These calculated values have been blurred a little, so none is exact

Task: estimate the approximate HSE06 hybrid DFT result for a scandium–titanium defect pair (Sc_Hf–Ti_Hf) in o-HfO2 (Pca21, orthorhombic).
Answer: acceptor ionization energy (0/1−) 0.67 eV